Estimates, from a fitted model

For each compound: ML-estimated unit-cell parameter a [Å]; ML-estimated shear modulus μ [gigapascals]
PrAl2Ge2 (P-3m1, No. 164): 4.247, 36.6
Ti5Fe0.41Sb2.59 (I4/mcm, No. 140): 8.80, 57
Ge2FeNi (Pm-3m, No. 221): 4.432, 63
PFe(PbO3)2 (P4mm, No. 99): 5.987, 32.0
DyFe6.93Mo5.07 (I4/mmm, No. 139): 6.52, 83
K4CuF6 (P4/mnc, No. 128): 7.29, 15.7
LaAgSn (P6_3mc, No. 186): 4.741, 34.1
AuC4Gd (F-43m, No. 216): 5.428, 36.0
Na2ReO3 (R3c, No. 161): 6.026, 54
La0.33Er1.67Zr2O7 (Fd-3m, No. 227): 10.42, 90
C6H4Br5Sb2Se4 (R-3, No. 148): 12.34, 5.1
BaHfSe3 (P6_3/mmc, No. 194): 7.08, 27.6
Ni1.82Mg0.18GeO4 (Fd-3m): 8.58, 82
AgSiSe2 (Fm-3m, No. 225): 7.11, 15.5
Ga2YO4 (Fd-3m, No. 227): 11.07, 84
NbH12Cl3O6 (R-3c): 9.62, 8.8
MgAlGe4 (P6/mmm, No. 191): 6.257, 31.6
Nb0.43Ge2Mo0.57 (P6/mmm): 4.582, 118
HoAs0.8Sb0.2 (Fm-3m, No. 225): 5.962, 51
VPdCu2 (Fm-3m, No. 225): 4.499, 60
RbTaGe2O7 (P4bm, No. 100): 8.37, 39.7
HoAgAs2 (P4/nmm, No. 129): 3.978, 40.9
La0.9Ho0.1 (R-3m, No. 166): 6.176, 15.8
DyCoP (P-62m, No. 189): 5.222, 70